Estimates, from a fitted model

For each compound: ML-estimated band gap energy [eV]; ML-estimated heat conductivity [W/(m K)]; ML-estimated hardness [GPa]; ML-estimated elastic modulus E [GPa]
Eu2Gd0.99Er0.01AsSe5 is 1.30, 0.77, 1.93, 62
Tl2In2Sb6Te3S12 is 1.42, 0.65, 0.82, 34.2
Li2SrGeSe4 (I-42m) is 2.55, 1.57, 2.24, 45.1
Pr2.95Sm0.05IrO7 (Cmcm) is 0.43, 2.38, 9.0, 162
sodium scandium vanadium oxide Na3ScV2O8 is 3.44, 2.77, 4.54, 90
Cs1.7K0.3VAgS4 (Fddd) is 1.78, 0.70, 1.23, 20.8
Cs3Ta2AsS8.8Se2.2 is 1.95, 0.65, 1.25, 24.6
chromium magnesium bromide Cr0.95Mg0.05Br2 is 2.73, 1.22, 1.28, 25.0
Cu1.8Ag0.2CdSnTe3S is 0.86, 1.23, 2.11, 50
Cu6SnSiSe8 is 0.88, 2.03, 2.35, 65
Ga0.79In0.21As0.059Sb0.941 is 0.52, 6.4, 3.82, 74
cadmium cobalt iodide CdCo3I8 is 2.93, 1.02, 1.22, 22.4
Ca4.8Cd1.2TeSe5 is 2.64, 1.21, 2.05, 66
B4Cr3O12Sc is 3.50, 9.9, 15.4, 258
Cs2Rb4ZnGe5S14 is 3.03, 0.68, 1.61, 26.7
Rb2Zn3Se4 is 3.04, 1.09, 1.20, 40.1